Output of a DFT surrogate for materials that may not exist.

With ML-r2SCAN+rVV10, we obtain for monoclinic Zn3TeSe2 in Cc, No. 9 a formation energy of -0.7 eV atom⁻¹.